Machine-learning estimates, not calculations

When a film of tetragonal Pt2Si (101) on orthorhombic Mg2SiO4 (100) is calculated with ML-predicted r²SCAN+rVV10 (remark: this method failed a lab check: work of separation), the ideal work of separation (W_sep) is 0.92 J/m^2. We ran ML-predicted r²SCAN+rVV10 on P4/mmm CoPt(100) on P-3m1 Ti2O(01-11) and found that its ideal work of separation (W_sep) is 4.33 J/m^2. We ran ML-predicted r²SCAN+rVV10 on a film of cubic VN (100) on orthorhombic NiB (111) and found that its ideal work of separation (W_sep) is 1.72 J/m^2. When a film of cubic Cu (110) on hexagonal Tl (0001) is calculated with ML-predicted r²SCAN+rVV10, the ideal work of separation (W_sep) is 1.82 J/m^2. We ran ML-predicted r²SCAN+rVV10 on a film of tetragonal ZnSnSb2 (101) on orthorhombic Rb2S5 (001) and found that its ideal work of separation (W_sep) is 0.5 J/m^2. When a film of tetragonal NbPd3 (001) on hexagonal AuSn (0001) is calculated with ML-predicted r²SCAN+rVV10, the ideal work of separation (W_sep) is 2.96 J/m^2. When a film of cubic Rh2P (111) on cubic Mo3Al2C (110) is calculated with ML-predicted r²SCAN+rVV10, the ideal work of separation (W_sep) is 3.84 J/m^2. We ran ML-predicted r²SCAN+rVV10 on a film of hexagonal TaB2 (10-12) on hexagonal Mg (10-10) and found that its ideal work of separation (W_sep) is 2.29 J/m^2.